Estimated by a model fitted to DFT

At the ML-estimated HSE06 hybrid DFT level, the chlorine-nitrogen pair (Cl_{C}–N_{C}) in 4H-SiC (space group P63mc, #186) (remark: shallow levels aren't counted) shows a donor ionization energy (+1/0) of 0.84 eV.